{"formula": "CaSnO3(01-12) [R-3] deposited on In6S7(001) [P21/m]", "xc": "ML-r2SCAN+rVV10", "remark": "this method failed a lab check", "work of separation [J m-2]": 0.79}
{"formula": "AlVS4", "sg": "P-1", "xc": "ML-r²SCAN", "average lattice thermal conductivity κL at 300 K without isotope scattering (Boltzmann transport equation, r2SCAN) [W/m·K]": 3.9}
{"formula": "NaSn2Br5", "sg": "I4/mcm", "case": "(102) surface, from the bulk band edges", "xc": "ML-HSE", "E_vac − E_VBM [eV]": 6.61}
{"formula": "monoclinic KAcSiSe4", "sg": "P21/m, #11", "xc": "ML-HSE", "estimated E_gap [eV]": 3.06}
{"formula": "Os on top of ZnO(10-10)", "xc": "ML-r2SCAN with HSE06 band edges", "remark": "this method failed a lab check", "n-type barrier height [eV]": 0.26}
{"formula": "RuGa on top of GaAs(110)", "xc": "ML-r2SCAN with HSE06 band edges", "remark": "this method failed a lab check", "n-type barrier height [eV]": 0.70}
{"formula": "VNi3 on top of CdTe(001)", "xc": "ML-r²SCAN", "interface energy [J m-2]": 1.16}
{"formula": "cubic La3Au3Bi4", "sg": "I-43d, #220", "case": "La(Au)", "xc": "ML-HSE", "remark": "further charges may be stable", "(+1/0) CTL above the VBM [eV]": 0.67}
{"formula": "non-crystalline Si30Sb8Se62", "xc": "ML-r2SCAN+rVV10", "remark": "a learned potential made the glass", "ΔEf [eV per atom]": -0.34}
{"formula": "PbTiO3/Sr0.5Pb0.5SnO3 heterojunction (substrate: KNbO3(001))", "xc": "an ML model of a dielectric-dependent hybrid + SOC", "remark": "this method failed a lab check", "valence band offset Ev(first layer) − Ev(second layer) [eV]": 0.58}
{"formula": "amorphous Se59Zn34Si7 oxide", "xc": "ML-r²SCAN", "remark": "a learned potential made the glass", "static dielectric constant ε0": 9.0}
{"formula": "monoclinic Mn2Pd3Ge", "sg": "C2/m, #12", "xc": "ML-r2SCAN, quasi-harmonic to first order", "mean linear thermal expansion coefficient at 300 K from r2SCAN [ppm/K]": 14.8}
{"formula": "TiAl3(001) [I4/mmm] deposited on TeO2(110) [P41212]", "xc": "ML-r2SCAN+rVV10", "remark": "this method failed a lab check", "work of separation [J m-2]": 3.53}
{"formula": "Mg2Al5In4Ag5", "sg": "Pmc21", "xc": "ML-r²SCAN", "plasma frequency [eV]": 5.54}
{"formula": "non-crystalline Hf0.71Ga0.29O1.565N0.193", "xc": "ML-r2SCAN+rVV10", "remark": "a learned potential made the glass", "Young's modulus E [GPa]": 145}
{"formula": "non-crystalline Se22Te78", "xc": "ML-r2SCAN+rVV10", "remark": "a learned potential made the glass", "ΔEf [eV per atom]": 0.12}